{"compound": "Ti2WB2", "space_group": "Cmmm", "method": "ML-r²SCAN", "modulus of rigidity (G) [GPa]": 166}
{"compound": "Er2Ti2O7", "space_group": "C2/m", "method": "ML-r²SCAN", "modulus of rigidity (G) [GPa]": 43}